Calculated results with some random noise added

{"compound": "wurtzite GaN", "space_group": "P63mc", "system": "interstitial Ga", "method": "approximate HSE06", "(1+/2+) defect level above the top of the valence band [eV]": 1.91}
{"compound": "Sc2O3", "space_group": "Ia-3", "system": "C migration by the interstitial mechanism, bixbyite, charge -2", "method": "approximate HSE06", "Em (3D) [eV]": 2.23}
{"compound": "wurtzite AlN", "space_group": "P63mc", "system": "Zn on Al's site next to a vacancy of Al", "method": "approximate HSE06", "remark": "Zn_Al–v_Al can rearrange into a lower defect", "(2−/1−) defect level above the top of the valence band [eV]": 1.92}
{"compound": "α-quartz germanium(IV) oxide", "space_group": "P3₁21", "system": "Y-for-Ge substitution complexed with a N-for-O substitution", "method": "approximate HSE06", "remark": "N_O–Y_Ge(+3) can rearrange into a lower defect; N_O–Y_Ge(+3) may not be converged; N_O–Y_Ge can rearrange into a lower defect; the host may rearrange around N_O–Y_Ge(+2); a lower state of N_O–Y_Ge(+3) may be missing", "(2+/3+) defect level below the bottom of the conduction band [eV]": 5.14}
{"compound": "baddeleyite-type hafnium(IV) oxide", "system": "Si-for-Hf substitution complexed with an In-for-Hf substitution", "method": "approximate HSE06", "remark": "the host may rearrange around In_Hf–Si_Hf(+1)", "association energy (In_Hf× + Si_Hf• → (In_Hf-Si_Hf)•, energy released on pairing) [eV]": 0.33}
{"compound": "hexagonal boron nitride", "system": "interstitial H complexed with a B vacancy", "method": "approximate HSE06", "(1−/0) defect level above the top of the valence band [eV]": 1.48}
{"compound": "4H-carborundum", "space_group": "P6₃mc", "system": "Si-on-C antisite defect complexed with a B-for-C substitution", "method": "approximate HSE06", "association energy (Fermi energy at mid-gap, energy released on pairing) [eV]": 0}
{"compound": "c-diindium trioxide", "system": "interstitial F complexed with a Ga-for-In substitution", "method": "approximate HSE06", "remark": "Ga_In–F_i can rearrange into a lower defect; F_i can rearrange into a lower defect", "association energy (neutral defects, energy released on pairing) [eV]": -0.04}
{"compound": "2H-tungsten(IV) sulfide", "space_group": "P6₃/mmc", "system": "interstitial H complexed with a S vacancy", "method": "approximate HSE06", "association energy (Fermi energy at the valence band edge, energy released on pairing) [eV]": 1.25}
{"compound": "cubic yttrium sesquioxide", "system": "Si-for-Y substitution complexed with a N-for-O substitution", "method": "approximate HSE06", "association energy (N_O• + Si_Y• → (N_O-Si_Y)••, energy released on pairing) [eV]": 1.75}
{"compound": "hexagonal lanthanum sesquioxide", "system": "La vacancy complexed with a N-for-O substitution", "method": "approximate HSE06", "remark": "N_O–v_La(+4) may not be converged", "(2+/4+) defect level above the top of the valence band [eV]": 1.73}
{"compound": "alpha-aluminum(III) oxide", "system": "native O interstitial complexed with a Cl-for-O substitution", "method": "approximate HSE06", "association energy (Cl_O• + Oᵢ• → (Cl_O-Oᵢ)••, energy released on pairing) [eV]": -0.06}
{"compound": "monoclinic zirconium(IV) oxide", "space_group": "P2₁/c", "system": "native O interstitial complexed with a Nb-for-Zr substitution", "method": "approximate HSE06", "(2−/1−) defect level below the bottom of the conduction band [eV]": 0.82}
{"compound": "cubic boron monoarsenide", "space_group": "F-43m", "system": "Be-for-B substitution complexed with an As-on-B antisite defect", "method": "approximate HSE06", "(0/1+) defect level above the top of the valence band [eV]": 1.01}
{"compound": "zinc-blende gallium monoarsenide", "space_group": "F-43m", "system": "Si-for-As substitution complexed with a Ga-on-As antisite defect", "method": "approximate HSE06", "association energy (Fermi energy at mid-gap, energy released on pairing) [eV]": -0.01}
{"compound": "cubic gallium(III) antimonide", "space_group": "F-43m", "system": "Snᵢ migration, zinc-blende, 2+ charge state", "method": "approximate r2SCAN", "Em (3D) [eV]": 1.23}
{"compound": "rutile tin(IV) oxide", "system": "Zn-for-Sn substitution complexed with a Zn-for-Sn substitution", "method": "approximate HSE06", "remark": "the host may rearrange around Zn_Sn–Zn_Sn(-1); the host may rearrange around Zn_Sn–Zn_Sn(-2)", "(2−/1−) defect level above the top of the valence band [eV]": 1.72}
{"compound": "low quartz (silicon(IV) oxide)", "system": "interstitial K complexed with a S-for-O substitution", "method": "approximate HSE06", "remark": "S_O–K_i(+2) is lower with its parts further apart", "association energy (S_O• + Kᵢ• → (S_O-Kᵢ)••, energy released on pairing) [eV]": -1.12}
{"compound": "monoclinic indium gallium zinc oxide", "space_group": "P2/m", "system": "Sn-for-In substitution complexed with a Sn-for-In substitution, ordered alloy phase", "method": "approximate HSE06", "association energy (Sn_In• + Sn_In• → (Sn_In-Sn_In)••, energy released on pairing) [eV]": -0.37}
{"compound": "hexagonal beryllium monoxide", "space_group": "P6₃mc", "system": "Tiᵢ migration, wurtzite, 2+ charge state, unpaired electrons: 2", "method": "approximate HSE06", "migration energy for two-dimensional diffusion in the (0 0 1) plane [eV]": 1.14}
{"compound": "monoclinic hafnium zirconate", "space_group": "Pc", "system": "O vacancy complexed with an Y-for-Zr substitution, ordered alloy phase", "method": "approximate HSE06", "association energy (Y_Zr′ + V_O× → (Y_Zr-V_O)′, energy released on pairing) [eV]": -0.11}
{"compound": "AlAs", "space_group": "F-43m", "system": "H migration by the interstitial mechanism, zinc-blende, charge +1", "method": "approximate r2SCAN", "Em (3D) [eV]": 0.42}
{"compound": "zinc-blende indium monophosphide", "space_group": "F-43m", "system": "P vacancy complexed with a Se-for-P substitution", "method": "approximate HSE06", "remark": "the host may rearrange around Se_P–v_P(0)", "(0/2+) defect level below the bottom of the conduction band [eV]": 0.79}
{"compound": "hexagonal zinc monoxide", "space_group": "P6₃mc", "system": "Coᵢ migration, wurtzite, 2+ charge state, unpaired electrons: 3", "method": "approximate HSE06", "migration energy for two-dimensional diffusion in the (0 0 1) plane [eV]": 0.42}
{"compound": "zinc-blende GaP", "space_group": "F-43m", "system": "Mg on Ga's site next to Si on Ga's site", "method": "approximate HSE06", "association energy (neutral defects, energy released on pairing) [eV]": 2.75}
{"compound": "diamond cubic elemental silicon", "space_group": "Fd-3m", "system": "interstitial C complexed with As at a substitutional site", "method": "approximate HSE06", "association energy (As_Si• + Cᵢ′ + e⁻ → (As_Si-Cᵢ)′, energy released on pairing) [eV]": 1.18}
{"compound": "2H-tungsten(IV) selenide", "system": "W vacancy complexed with a Cl-for-Se substitution", "method": "approximate HSE06", "association energy (Cl_Se• + V_W′′ → (Cl_Se-V_W)′, energy released on pairing) [eV]": 2.4}
{"compound": "cubic germanium", "space_group": "Fd-3m", "system": "migration of the C_Ge–V_Ge pair, diamond-cubic, neutral charge state", "method": "approximate r2SCAN", "remark": "The final single points moved r2SCAN's barrier by -0.16 eV, so it depends on the k-points, or on which electronic state a run finds; At the lowest form or the saddle a carrier is only weakly bound, and spreads over much of the supercell", "Em (3D) [eV]": 1.83}
{"compound": "beta-Si3N4", "space_group": "P63/m", "system": "Ge on Si's site next to a vacancy of N", "method": "approximate HSE06", "(1+/3+) defect level above the top of the valence band [eV]": 0.33}
{"compound": "hafnon (hafnium(IV) silicate)", "system": "O vacancy complexed with a Ti-for-Hf substitution", "method": "approximate HSE06", "(1−/0) defect level below the bottom of the conduction band [eV]": 3.42}
{"compound": "zinc-blende ZnSe", "space_group": "F-43m", "system": "vacancy of Se next to a vacancy of Se", "method": "approximate HSE06", "association energy (V_Se× + V_Se•• → (V_Se-V_Se)••, energy released on pairing) [eV]": 0.83}
{"compound": "β-gallium sesquioxide", "space_group": "C2/m", "system": "Hf-for-Ga substitution complexed with a Fe-for-Ga substitution", "method": "approximate HSE06", "association energy (Fermi energy at mid-gap, energy released on pairing) [eV]": 0.06}